To the reader: each result here is what a machine-learned model estimates the named functional would give, not a calculation or measurement. Some random noise has been added.

This section concerns a complex of one vacancy and one Te and one Mg on adjoining lattice sites in silicon, whose overall cluster binding energy (all species neutral, positive when more stable than the fully separated parts) in ML-predicted HSE06 is about 5.5 eV.
System: the complex formed when an extra Cl atom between lattice sites joins a complex of one vacancy and one C on adjoining lattice sites in silicon; functional: ML-predicted HSE06; capture energy (drop in energy on adding one neutral interstitial to the neutral cluster): 4.3 eV.
Estimated pairing energy (isolated neutral defects minus neutral pair, positive if bound) for a pair of adjacent defects in silicon comprising Te on a host lattice site and a single Ta atom replacing Si (ML-predicted HSE06): about 1.3 eV.
For reference, the ML-predicted HSE06 trap binding energy (last interstitial only, all species neutral, positive if trapped) for an extra Mn atom between lattice sites added to a vacancy decorated with one P on adjacent substitutional sites in Si is about 3.8 eV.
Evaluating the binding energy (cost of moving the two defects far apart, all species neutral) for substitutional vanadium on the Si site immediately neighbouring one Mo atom in an interstitial position in silicon with ML-predicted HSE06 gives 2.2 eV.
For a defect pair in Ge with the In_Ge substitutional defect next to the Pd_i defect (remark: all defects neutral), the pairwise binding energy at the ML-predicted HSE06 level of theory is 1.0 eV.
